Surrogate-model predictions

α-quartz silicon dioxide [P3221], Be–C defect pair (BeSi–CSi); ML-hybrid DFT (HSE06) (remark: shallow levels aren't counted); transition level above valence band (+1/0) 0.98 eV
gallium(III) nitride, C–K defect pair (C_i–K_i); surrogate hybrid DFT (HSE06) (remark: shallow levels aren't counted); transition level above valence band (+1/0) 2.43 eV
cubic yttria, H–H defect pair (H_i–H_i); ML-hybrid DFT (HSE06) (remark: shallow levels aren't counted); transition level above valence band (0/-2) 4.08 eV
cadmium telluride, Hf–Te defect pair (Hf_Cd–Te_i); ML-predicted hybrid DFT (HSE06) (remark: shallow levels aren't counted); transition level above valence band (+2/0) 1.32 eV
anatase titania, Mn–Nb defect pair (MnTi–NbTi); ML-predicted hybrid DFT (HSE06) (remark: shallow levels aren't counted); transition level above valence band (+1/0) 2.21 eV
θ-aluminum oxide, C–H defect pair (C_i–H_i); estimated hybrid DFT (HSE06) (remark: shallow levels aren't counted); transition level above valence band (0/-1) 4.33 eV
4H-silicon carbide [P63mc], In–N defect pair (InC–NC); ML-estimated hybrid DFT (HSE06) (remark: shallow levels aren't counted); transition level above valence band (+1/0) 1.15 eV
ferroelectric orthorhombic hafnia, C dopant on an O site adjacent to a vanadium interstitial; estimated hybrid DFT (HSE06) (remark: shallow levels aren't counted); transition level above valence band (+7/+6) 2.11 eV
beta-silicon nitride, Hf–vacancy defect pair (HfSi–VSi); ML-hybrid DFT (HSE06) (remark: shallow levels aren't counted); transition level above valence band (-2/-3) 3.12 eV
tungstenite (tungsten disulphide) [P63/mmc], Ba–Ta defect pair (BaW–TaW); ML-hybrid DFT (HSE06) (remark: shallow levels aren't counted); transition level above valence band (0/-1) 0.29 eV
hexagonal La2O3 [P-3m1], C on La's site next to Cl on O's site; ML-estimated hybrid DFT (HSE06) (remark: shallow levels aren't counted); transition level above valence band (-2/-3) 4.15 eV
aluminum nitride, Mn–W defect pair (MnAl–WAl); ML-predicted hybrid DFT (HSE06) (remark: shallow levels aren't counted); transition level above valence band (-1/-2) 5.33 eV
gallium(III) phosphide, K–Se defect pair (KGa–SeP); ML-estimated hybrid DFT (HSE06) (remark: shallow levels aren't counted); transition level above valence band (+1/0) 0.3 eV
β-Ga2O3 [C2/m], Sn on Ga's site next to Sr on Ga's site; ML-predicted hybrid DFT (HSE06) (remark: shallow levels aren't counted); transition level above valence band (+1/0) 0.62 eV
monoclinic ZrO2 [P21/c], W on Zr's site next to interstitial H; ML-predicted hybrid DFT (HSE06) (remark: shallow levels aren't counted); transition level above valence band (0/-1) 4.4 eV
HZO [Pc], As–Be defect pair (AsO–BeZr), an ordered alloy; surrogate hybrid DFT (HSE06) (remark: shallow levels aren't counted); transition level above valence band (+5/+3) 1.58 eV